Ti3Sb on GaAs(110)
functional: ML-r2SCAN with HSE06 band edges
remark: this method failed a lab check
φ_Bn: 0.51 eV

triclinic ZnPo(ClO3)4 in P1, triclinic
functional: ML-HSE06
predicted energy gap: 4.68 eV